# Predictions of a model fitted to DFT for real and hypothetical materials (not simulated directly)

- NaLiMnSe2 [I-4m2]: ML-r2SCAN shifted to the HSE06 gap direct optical absorption coefficient α at λ = 589 nm 0.0 per μm
- EuCuTeO6 [P-31c]: ML-r2SCAN shifted to the HSE06 gap + SOC direct optical absorption coefficient α at λ = 589 nm 0.2 per μm
- CaPtTeO6 [P-31c]: ML-r2SCAN shifted to the HSE06 gap direct optical absorption coefficient α at λ = 589 nm 0.0 per μm
- InB7Sb8 [F-43m]: ML-r2SCAN+rVV10 shifted to the HSE06 gap direct optical absorption coefficient α at λ = 589 nm 10.1 per μm
- Li4Ca8InGa3S20 [Cmc2_1]: ML-r2SCAN+rVV10 shifted to the HSE06 gap direct optical absorption coefficient α at λ = 589 nm 0.0 per μm
- Rb3Ru2Br9 [P6_3/mmc]: ML-r2SCAN+rVV10 shifted to the HSE06 gap direct optical absorption coefficient α at λ = 589 nm 2.3 per μm
- Sc2MnFeO6 [P21/c]: ML-r2SCAN+U shifted to the HSE06 gap direct optical absorption coefficient α at λ = 589 nm 0.0 per μm
- Fe2Sn3P6O24Te [P1]: ML-r2SCAN+U shifted to the HSE06 gap direct optical absorption coefficient α at λ = 589 nm 0.1 per μm